Surrogate-model predictions

Compound  Theory  Remark  Work of separation W_sep [J m-2]
cubic Cs2TeBr6 (100)/antiperovskite K3AuO (110) interface  ML-estimated r2SCAN+rVV10  -  0.47
tetragonal CuGaTe2 (110)/cubic KZnF3 (110) interface  ML-estimated r2SCAN+rVV10  -  0.58
rhombohedral GaF3 (10-14)/cubic Rb2TeCl6 (100) interface  ML-estimated r2SCAN+rVV10  -  0.39
CsCl-type YbPd (111)/hexagonal ScB2 (0001) interface  ML-estimated r2SCAN+rVV10  -  4.06
Pnnm Pd2B(101) on P63mc MoN(11-20)  ML-estimated r2SCAN+rVV10  -  3.34
HfSi (111)–Ni (111) interface  ML-estimated r2SCAN+rVV10  this method has passed no lab check, and failed one on pairs that react  3.91
orthorhombic SiSe2 (010)/trigonal Hf2N2S (0001) interface  ML-estimated r2SCAN+rVV10  -  0.25
ScPO4 (100)–Ti (0001) interface  ML-estimated r2SCAN+rVV10  this method failed a lab check: a work of adhesion's change between two substrates  1.49